Surrogate-model predictions for known or invented materials (not simulated directly).

Calculations on amorphous Fe72P17Y11 oxide with ML-r2SCAN+rVV10 (remark: a learned potential made the glass) yield a density (d) of 4.54 g/cm^3.

With ML-r2SCAN+rVV10, we obtain for Zn0.52Mg0.27W0.21O1.42 glass (remark: a learned potential made the glass) a density (d) of 5.57 g/cm^3.

Calculations on Te0.55Ti0.4Ge0.05O2 glass with ML-r2SCAN+rVV10 (remark: a learned potential made the glass) yield a density (d) of 4.88 g/cm^3.

With ML-r2SCAN+rVV10, we obtain for Ta0.56B0.3Y0.14O2.06 glass (remark: a learned potential made the glass) a density (d) of 6.11 g/cm^3.